We used a machine-learned model to estimate what the named method would give for every value below; these are not calculations or measurements. Some random noise has been added.

With exchange and correlation described by estimated r²SCAN, the segregation energy (final minus initial energy as the dopant leaves the semiconductor interior for the best interface site) for the Bi-on-Si substitution where Pt2Sn3 (relaxed from COD 1522860) meets silicon (110) (remark: an idealized interface) is -1.15 eV.
The short answer is that the estimated r²SCAN interfacial dopant segregation energy for substitutional Se where gallium meets silicon (110) (remark: an idealized interface) is -2.0 eV.
Checked the estimated r²SCAN relaxed adhesion energy (work per area to split the interface, minimized over which surface keeps the impurity) for the tungsten (110)/silica (101) (α-cristobalite type) junction incorporating B at an areal density of 9.8 nm^-2 (remark: not checked against measurements) and got about 0.08 J/m2.
[estimated HSE] The binding energy of the complex (positive means attraction) for neutral defects for the complex formed by N in an interstitial position and Nb in an interstitial position in fluorite CaF₂ is 8.6 eV.
In estimated HSE, the binding energy for neutral pair from neutral constituents (isolated defects minus complex) associated with a Pd–B defect pair (Pd_i–B_i) in zincblende SiGe (alloy with ordered site occupancy) is 1.5 eV.
The binding energy (positive if they attract) (between neutral defects) that estimated HSE assigns to a complex of interstitial Fe and interstitial vanadium in boron nitride (F-43m) is 2.7 eV.
The relaxed separation work obtained with estimated r2SCAN+rVV10 for the gallium (010)/WSi-terminated W5Si3-type pentatungsten trisilicide (110) interface with Cl at a coverage of 1.86 ML (remark: this method has passed no lab check, and failed one on pairs that react) is about 1.4 J/m2.
[estimated HSE] The trapping energy (energy released when the neutral cluster binds one more neutral interstitial) for a complex of one vacancy and three Sn on adjoining lattice sites in Ge after capturing a single Au interstitial is 3.5 eV.
The solute segregation energy (energy with the dopant at its preferred interface site less that with it in the semiconductor) for an interstitial vanadium atom at the interface of silicon (111) with an overlayer of LaIr5 (relaxed from COD 1523280) (remark: an idealized interface), according to estimated r²SCAN, is -2.0 eV.
Estimated r2SCAN+rVV10 | nickel (111) on TaN-terminated tantalum nitride (11-21) (ε-TaN type) with 11.4 atoms of O per square nanometre between them (remark: this method has passed no lab check, and failed one on pairs that react) | work of separation | 1.1 J/m2
With the estimated r²SCAN functional, the solute segregation energy (energy with the dopant at its preferred interface site less that with it in the semiconductor) for a single Ti interstitial in the interfacial region of BaGe6 (relaxed from COD 4341768)/silicon (110) (remark: an idealized interface) works out to about -0.6 eV.
In estimated r²SCAN, the interface segregation energy (referenced to the dopant inside the semiconductor, negative if the best interface site attracts it) associated with one Mg atom in place of a host Si atom at the silicon (001) face beneath a layer of europium disilicide (ThSi2 type) (remark: an idealized interface) is -3.6 eV.
